Estimates for ideal, clean interfaces

ML-r2SCAN+rVV10 predicts that tetragonal RbN3(112) on a pyrite-type PtAs2(110) substrate has a work of separation of 0.6 J m-2. ML-r2SCAN+rVV10 gives Pb(001) on top of LaGaO3(010) (remark: this method failed a lab check: a work of adhesion's change between two substrates) a work of separation of 1.2 J m-2. ML-r2SCAN+rVV10 gives cubic LaCd(100) on a hexagonal TaSi2(10-10) substrate a work of separation of 3.3 J m-2. ML-r2SCAN+rVV10 predicts that Cmmm Ta5B6(010) on Fd-3m Ag2MoO4(110) (remark: this method failed a lab check: work of separation) has a work of separation of 2.4 J m-2. ML-r2SCAN+rVV10 predicts that cubic TaC(100) on a cubic K2Pt(110) substrate (remark: this method failed a lab check: work of separation) has a work of separation of 1.1 J m-2. ML-r2SCAN+rVV10 predicts that Fm-3m DyH2(110) on Fm-3m Ag(111) has a work of separation of 1.6 J m-2. ML-r2SCAN+rVV10 gives Nb(110) on top of V-terminated SrVO3(001) (remark: this method has passed no lab check, and failed one on pairs that react) a work of separation of 3.5 J m-2. ML-r2SCAN+rVV10 gives P63/mmc Zr2InN(10-10) on P6222 TaGe2(10-10) a work of separation of 2.7 J m-2. ML-r2SCAN+rVV10 gives cubic NbN(100) on a tetragonal FeNi(100) substrate a work of separation of 2.5 J m-2. ML-r2SCAN+rVV10 predicts that rhombohedral Bi4Se3(0001) on a cubic LiCl(100) substrate (remark: this method failed a lab check: work of separation) has a work of separation of 0.2 J m-2. ML-r2SCAN+rVV10 predicts that WC-type MoP(10-10) on a monoclinic LaTaO4(011) substrate (remark: this method failed a lab check: work of separation) has a work of separation of 0.7 J m-2. ML-r2SCAN+rVV10 gives orthorhombic Mo2C(010) on a hexagonal FeSn(0001) substrate a work of separation of 4.2 J m-2.